{"compound": "Ga4 Se3", "space_group": "Pnnm, No. 58", "system": "(1 0 0)-oriented surface, from the bulk band edges", "method": "ML-r2SCAN+rVV10", "ionization potential (IP) [eV]": 5.02}
{"compound": "Pt (111) deposited on TaC (110)", "method": "ML-r2SCAN+rVV10", "remark": "this method failed a lab check", "ideal work of separation [J m-2]": 4.87}
{"compound": "H26 S2 Zn26", "space_group": "P-1, No. 2", "method": "ML-r2SCAN+rVV10", "average electron effective mass [m₀]": 0.50}
{"compound": "In0.375Al0.5625Ga0.0625P/Ga0.9375Al0.0625As interface, pseudomorphic on Al0.1875Ga0.8125P(001)", "method": "ML-HSE06 + SOC", "remark": "this method failed a lab check", "VBM of the first layer relative to the second layer [eV]": -0.83}
{"compound": "NiSi/Ge (111) stack", "method": "ML-r2SCAN with HSE06 band edges", "remark": "this method failed a lab check", "n-type SBH [eV]": 0.62}
{"compound": "Fe1 N4 P1 Si1", "space_group": "R3, No. 146", "method": "ML-r²SCAN", "hole effective mass mh* [m₀]": 5.6}
{"compound": "S2 Te1 Zn3", "space_group": "C2/c, No. 15", "method": "ML-HSE06", "electronic contribution to the dielectric constant": 6.15}
{"compound": "O6 Pd1 V2", "space_group": "Pma2, No. 28", "method": "ML-HSE06, on the structure from r2SCAN+U", "electronic contribution to the dielectric constant": 6.04}
{"compound": "Zr2SnGeSbTe", "space_group": "P3m1", "method": "ML-r²SCAN", "remark": "without LO-TO splitting", "highest-frequency Γ mode without LO–TO splitting [cm⁻¹]": 223}
{"compound": "monoclinic SrBi2O4 (100)/monoclinic As2Se3 (010) stack", "method": "ML-r2SCAN+rVV10", "remark": "this method failed a lab check", "ideal work of separation [J m-2]": 0.26}
{"compound": "Rh (111) deposited on TaN-ended Ta2N (−12−11)", "method": "ML-r2SCAN+rVV10", "remark": "this method failed a lab check", "ideal work of separation [J m-2]": 5.09}
{"compound": "Dy2 O7 Zr2", "space_group": "Pmn21, No. 31", "method": "ML-r²SCAN", "remark": "without LO-TO splitting", "highest-frequency Γ mode without LO–TO splitting [cm⁻¹]": 765}
{"compound": "Ni2 Si3 Zr2", "space_group": "Cmcm, No. 63", "system": "(1 1 0)-oriented surface", "method": "ML-RPBE", "*OH adsorption energy ΔE from RPBE [eV]": -1.05}
{"compound": "amorphous 30.8Nb2O5-46.2TeO2-23.1Al2O3 (mol%)", "method": "ML-r2SCAN with HSE06's shift", "remark": "a learned potential made the glass; this method failed a lab check", "predicted Tauc band gap [eV]": 3.98}
{"compound": "amorphous Zr71Ir24Co5", "method": "ML-r²SCAN", "remark": "a learned potential made the glass; the modulus is about 15% above a fully relaxed glass's", "elastic modulus (E) [GPa]": 83}
{"compound": "CrNi3Cu", "space_group": "C2/c", "system": "(31-1) surface", "method": "ML-r²SCAN", "specific surface energy [J m-2]": 2.14}
{"compound": "Mg6NiO8", "space_group": "Fm-3m", "method": "ML-GW (G₀W₀@r2SCAN)", "predicted band gap [eV]": 4.06}
{"compound": "Ba1 Mn4 O8", "space_group": "C2/m, No. 12", "method": "ML-r2SCAN+U", "hole effective mass mh* [m₀]": 2.09}
{"compound": "amorphous 79.2TiO2-19.3HfO2-1.5Al2O3 (mol%)", "method": "ML-r2SCAN+rVV10", "remark": "a learned potential made the glass", "energy of formation [eV/atom]": -3.39}
{"compound": "Ag4 Au4 Fe1 Mg10 Zn1", "space_group": "P1, No. 1", "method": "ML-r²SCAN", "compression modulus [GPa]": 76}
{"compound": "Li2CaBr4", "space_group": "Cmmm", "system": "interstitial Ca", "method": "ML-HSE06", "remark": "further charges may be stable", "(+1/0) donor level above the valence band [eV]": 5.52}
{"compound": "β-Al0.25In0.25Ga1.5O3/β-Al1.5Ga0.5O3 on β-AlGaO3(010)", "method": "an ML model of a dielectric-dependent hybrid + SOC", "remark": "this method failed a lab check", "CBM of the second layer relative to the first layer [eV]": 1.63}
{"compound": "Ni2B on AlAs(001)", "method": "ML-r²SCAN", "energy per unit interface area [J m-2]": 1.36}
{"compound": "ordered BaIn3.5Ga0.5Se7", "space_group": "Pc, No. 7", "method": "ML-G0W0 with spin-orbit coupling", "predicted band gap [eV]": 2.52}